Predictions of a model fitted to DFT for known or invented materials (not first-principles results)

- IrSi on top of c-BN(001): ML-r²SCAN interface energy 4.0 J/m²